Estimates for ideal, clean interfaces

ML-r²SCAN+rVV10 predicts that trigonal dititanium oxide (10-10)/rhombohedral NaInSe2(10-11) (remark: this method failed a lab check: work of separation) has a work of separation of 2.49 J/m^2. ML-r²SCAN+rVV10 predicts that Pnnm CaCl2(100) on Pmn21 Cu2CdSiSe4(010) has a work of separation of 0.29 J/m^2.